Estimates for ideal, clean interfaces

| formula | method | remark | result |
|---|---|---|---|
| P4/mmm TiAl (110) on Fd-3m NdPt2 (111) | estimated r²SCAN+rVV10 | - | work of separation per unit area 3.18 J m-2 |
| I4/mmm ZrH2 (101) on P6/mmm YB2 (10-10) | estimated r²SCAN+rVV10 | - | work of separation per unit area 3.8 J m-2 |
| R-3m Al4C3(0001) on P-3m1 Ba3MgNb2O9(0001) | estimated r²SCAN+rVV10 | - | work of separation per unit area 1.19 J m-2 |
| I4/mmm In (101) on P-6m2 WC (10-10) | estimated r²SCAN+rVV10 | - | work of separation per unit area 1.88 J m-2 |
| Fd-3m Ge (110) on I-42d CuAlSe2 (101) | estimated r²SCAN+rVV10 | - | work of separation per unit area 1.04 J m-2 |
| R-3m KPrS2 (0001) on P42/mnm MgF2 (101) | estimated r²SCAN+rVV10 | - | work of separation per unit area 0.22 J m-2 |
| Fm-3m HgPo (100) on P63/mmc Mo2GaC (0001) | estimated r²SCAN+rVV10 | - | work of separation per unit area 3.13 J m-2 |
| Im-3m Na(111) on P-3m1 La2O2S(0001) | estimated r²SCAN+rVV10 | this method failed a lab check: work of separation | work of separation per unit area 0.39 J m-2 |
| Im-3m W (100) on Pnma MoGe2 (001) | estimated r²SCAN+rVV10 | - | work of separation per unit area 5.13 J m-2 |
| Ba (110) deposited on Ti-terminated TiB2 (0001) | estimated r²SCAN+rVV10 | this method has passed no lab check, and failed one on pairs that react | interface separation energy 1.98 J m-2 |
| I4/mmm Tb2O2Te (101) on Pnma YCuS2 (001) | estimated r²SCAN+rVV10 | - | work of separation per unit area 0.87 J m-2 |
| Fm-3m TiC (100) on Im-3m W (100) | estimated r²SCAN+rVV10 | - | work of separation per unit area 6.27 J m-2 |
| P63/mmc Be (0001) on Pbcn V2C (111) | estimated r²SCAN+rVV10 | - | work of separation per unit area 3.78 J m-2 |
| P63/mmc Re (0001) on Fm-3m YH2 (111) | estimated r²SCAN+rVV10 | - | work of separation per unit area 2.89 J m-2 |
| Im-3m Li (110) on R-3c Al2O3 (01-12) | estimated r²SCAN+rVV10 | this method failed a lab check: work of separation | work of separation per unit area 1.24 J m-2 |
| P63/mmc Tc(10-11) on I4/mmm Bi2O2Te(103) | estimated r²SCAN+rVV10 | this method failed a lab check: work of separation | work of separation per unit area 2.38 J m-2 |
| Pnma PdGe (011) on P63/mmc Ti2GaN (0001) | estimated r²SCAN+rVV10 | - | work of separation per unit area 3.64 J m-2 |
| TiN (001) deposited on Ta2Si (112) | estimated r²SCAN+rVV10 | this method has passed no lab check, and failed one on pairs that react | interface separation energy 2.74 J m-2 |
| Cmcm ScGe (010) on P63/mmc AgAlO2 (10-10) | estimated r²SCAN+rVV10 | this method failed a lab check: work of separation | work of separation per unit area 1.62 J m-2 |
| P63/mmc Ti3Al (0001) on Fm-3m NaBr (110) | estimated r²SCAN+rVV10 | this method failed a lab check: work of separation | work of separation per unit area 0.79 J m-2 |
| R-3m MgCN2 (01-12) on Pnna BiNbO4 (010) | estimated r²SCAN+rVV10 | - | work of separation per unit area 0.29 J m-2 |
| R-3m Sb2Te3 (0001) on Cmcm KCuO2 (110) | estimated r²SCAN+rVV10 | - | work of separation per unit area 0.22 J m-2 |
| C2/m Ni3Sn4 (20-1) on I4/mmm TiAl3 (101) | estimated r²SCAN+rVV10 | - | work of separation per unit area 2.98 J m-2 |
| Sb (0001) deposited on PtSi (210) | estimated r²SCAN+rVV10 | this method has passed no lab check, and failed one on pairs that react | interface separation energy 0.84 J m-2 |